Task: estimate the ML-HSE06 result for O on N's site in InGaN2 (Pmc21) (remark: further charges may be stable).
Answer: transition level above valence band (0/-1) 2.06 eV

Task: estimate the ML-r2SCAN with HSE06 band edges result for C on O's site in AlAsO3 (P-31m) (remark: further charges may be stable).
Answer: transition level above valence band (0/-1) 2.85 eV

Task: estimate the ML-HSE06 result for a hydrogen interstitial (H$_{i}$) in platinum(IV) sulfide (R-3m) (remark: further charges may be stable).
Answer: transition level above valence band (0/-1) 1.63 eV

Q: What does ML-HSE06 give for a lutetium vacancy defect (Vac$_{Lu}$) in AgLuP$_{2}$S$_{6}$ (P-31c) (remark: further charges may be stable)?
A: The transition level above valence band (0/-1) is 0.70 eV.